Machine-learning estimates, not calculations

hexagonal Sc₅Ge₃(101̄0)/cubic KMgF₃(100) by ML-estimated r2SCAN+rVV10 (remark: this method failed a lab check: work of separation) => interface separation energy 0.89 J/m^2
tetragonal CoPt(001)/tetragonal Sr₂ZnN₂(110) by ML-estimated r2SCAN+rVV10 (remark: this method failed a lab check: work of separation) => interface separation energy 2.33 J/m^2
hexagonal AuSn(0001)/trigonal Ge₂Sb₂Te₅(0001) by ML-estimated r2SCAN+rVV10 (remark: this method failed a lab check: work of separation) => interface separation energy 0.95 J/m^2
cubic FeSi(110)/cubic PbTe(100) by ML-estimated r2SCAN+rVV10 => interface separation energy 1.16 J/m^2
tetragonal AlGaAs₂(112) [zincblende (110)]/tetragonal AgInS₂(110) by ML-estimated r2SCAN+rVV10 => interface separation energy 1.51 J/m^2
orthorhombic HfSi(001)/tetragonal Bi₂O₂Se(112) by ML-estimated r2SCAN+rVV10 (remark: this method failed a lab check: work of separation) => interface separation energy 1.92 J/m^2
Pm-3m Sr3SnO(100) on P42/mnm MoO2(001) by ML-estimated r2SCAN+rVV10 => interface separation energy 2.49 J/m^2
hexagonal TaB₂(101̄1)/hexagonal Ru(101̄1) by ML-estimated r2SCAN+rVV10 => interface separation energy 4.55 J/m^2
hexagonal VB₂(101̄2)/cubic NbO(100) by ML-estimated r2SCAN+rVV10 => interface separation energy 5.25 J/m^2
monoclinic MoTe₂(001)/tetragonal RbAlF₄(100) by ML-estimated r2SCAN+rVV10 (remark: this method failed a lab check: work of separation) => interface separation energy 0.22 J/m^2
hexagonal NdGa₂(0001)/MgCu2-type YNi₂(100) by ML-estimated r2SCAN+rVV10 => interface separation energy 3.01 J/m^2
cubic CoAl(110)/cubic LaSb(100) by ML-estimated r2SCAN+rVV10 => interface separation energy 1.91 J/m^2
Ca(111) deposited on B-terminated Mo₂B(001) by ML-estimated r2SCAN+rVV10 (remark: this method has passed no lab check, and failed one on pairs that react) => work of interfacial separation per unit area 2.41 J/m^2
Pm-3m ScPt3(111) on P-3m1 TiTe2(0001) by ML-estimated r2SCAN+rVV10 => interface separation energy 1.49 J/m^2
tetragonal MnPd(110)/orthorhombic PdGe(111) by ML-estimated r2SCAN+rVV10 => interface separation energy 2.7 J/m^2
pyrite CuS₂(100)/cubic BaNbO₃(100) by ML-estimated r2SCAN+rVV10 => interface separation energy 1.83 J/m^2